* ZnV2O6 (001)/Rb2PtS2 (001) stack: ML-r²SCAN+rVV10 with HSE06 band edges valence-band edge of the film above that of the substrate -2.8 eV
* Cu(In) alloy at 900 K: ML-r²SCAN ΔG_seg (bulk → GB) -0.5 eV
* Al3Sc3Sb4F12 (P212121, no. 19), (102) slab, from the bulk band edges: ML-HSE ionization energy 4.9 eV
* crystalline Ni3Al gate electrode on a-ZrO2, with 2 interfacial O atoms per nm²: ML-r²SCAN (remark: a learned potential made the glass; this method failed a lab check) effective gate work function φm,eff 4.4 eV
* LaAu4Zn6 intermetallic (P-6m2, no. 187), (11-22) slab: ML-r²SCAN surface energy per unit area 1.0 J/m^2
* lead magnesium zinc nitride (PbMg40Zn7N32) (Imm2, no. 44): ML-r²SCAN effective mass of electrons 0.4 m_0
* amorphous SiO2/HfO2 with an oxide layer of Po, at 10.9×10¹⁴ cations/cm²: ML-r²SCAN (remark: a learned potential made the glass; this method failed a lab check; the HfO2 is largely crystalline) threshold voltage shift -0.84 V
* amorphous SiO2/HfO2 with a mixed-oxide dipole layer (50% Ce, 50% Nb): ML-r²SCAN (remark: a learned potential made the glass; this method failed a lab check; the HfO2 is largely crystalline) threshold voltage shift -0.44 V
* Nb (Im-3m, no. 229), dilute Cu solute: ML-r²SCAN E_sol relative to the pure solute element 0.5 eV
* GaP/Al0.1875Ga0.8125As0.875P0.125 interface, strained to GaAs (001): ML-HSE06 with spin–orbit coupling (remark: this method failed a lab check) conduction-band edge of the second layer above that of the first layer 0.2 eV
* C11H18O3 (P21, no. 4): ML-r²SCAN+rVV10 (remark: without LO-TO splitting) highest optical phonon frequency at Γ 3195 cm-1
* Ca8Ga11As3 (P4mm): ML-r²SCAN estimated band gap Eg 0.0 eV
* aluminum zirconium fluoride (AlZrF7) (P21/c, no. 14): ML-r²SCAN effective mass of electrons 11 m_0
* ruthenium zirconium antimonide (Ru3ZrSb) (P-1, no. 2), (1-20) slab: ML-r²SCAN workfunction 4.3 eV
* ScInN2 (Pmc21), In and Sc on each other's sites, charge: 0: ML-r²SCAN energy cost of swapping two nearby atoms -0.2 eV
* Zr (P63/mmc, no. 194), dilute Se solute: ML-r²SCAN E_sol relative to the pure solute element -1.2 eV
* CoSi2 (111)/1L PtTe2: ML-r²SCAN+rVV10 with HSE06 band edges (remark: this method failed a lab check) n-type Schottky barrier 0.9 eV
* Si3Ni9SnGe6Pd13Pt3 (P1, no. 1): ML-r²SCAN shear modulus 48 GPa
* calcium iron vanadium oxide (Ca3Fe4V6O24) (P-1, no. 2), (001) slab: ML-r²SCAN+U ionization energy 7.0 eV
* cesium tantalum telluride (Cs3TaTe4) (Pnma, no. 62): ML-HSE electronic dielectric constant 4.4
* Y3Co7Ga2 intermetallic (P63/m, no. 176): ML-r²SCAN plasma frequency 2.1 eV
* NbS2/1L GaSe: ML-r²SCAN+rVV10 unrelaxed separation energy per unit area 0.3 J/m^2
* NdMoO4Br (P-1), interstitial H: ML-r²SCAN with HSE06 band edges (remark: further charges may be stable; 4f levels left out) donor level (0/+) above Ev 1.9 eV
* TiCu2Gd2La2O10 (P21/c, no. 14): ML-r²SCAN+U, with HSE06's ε∞ ε(0) 33